Surrogate-model predictions

Formula	Space group	Case	Functional	Result
4H-SiC	P63mc	B on Si's site next to interstitial Mn	estimated HSE06	binding energy of the complex ((B_Si–Mnᵢ) (q = 0) from B_Si (q = -1) + Mnᵢ (q = +1), positive means attraction) 1.87 eV
monoclinic HfO₂	P2₁/c	I dopant on an O site complexed with a W dopant on a Hf site	ML-HSE06	binding energy of the complex ((I_O–W_Hf) (q = -4) from I_O (q = -1) + W_Hf (q = -3), positive means attraction) 1.7 eV
diamond cubic Si	Fd3̄m	interstitial Co atom complexed with an interstitial F atom	surrogate HSE06	binding energy of the complex ((Coᵢ–Fᵢ) (q = +2) from Coᵢ (q = +1) + Fᵢ (q = +1), positive means attraction) -0.14 eV
diamond-cubic Ge	Fd3̄m	interstitial Na atom complexed with an interstitial O atom	ML-predicted HSE06	binding energy of the complex (neutral pair from neutral constituents, positive means attraction) 0.37 eV